These calculated values have been blurred a little, so none is exact

Task: estimate the approximate HSE06 result for a complex of Zn on the Si site and a Co atom at an interstitial site in silicon.
Answer: Fermi-level-dependent binding energy at the valence band's top 0.8 eV

Task: estimate the approximate HSE06 result for F on O's site next to interstitial O in HfO2 [Pca21] (remark: F_O–O_i(-1) has rearranged away from the named sites).
Answer: equilibrium binding energy at mid-gap 1.02 eV